Estimated by a model fitted to DFT

When diiridium phosphide (110) (Fm3̄m) grown on Bi₂Te₂Se(0001) (R3̄m) is calculated with estimated r2SCAN+rVV10 (remark: this method failed a lab check: work of separation), the work per unit area to separate the interface into two free surfaces is 1.09 J m-2.
We ran estimated r2SCAN+rVV10 on Pm-3m Ni3Ge(100) on P41212 SiO2(001) (remark: this method failed a lab check: work of separation) and found that its work per unit area to separate the interface into two free surfaces is 2.47 J m-2.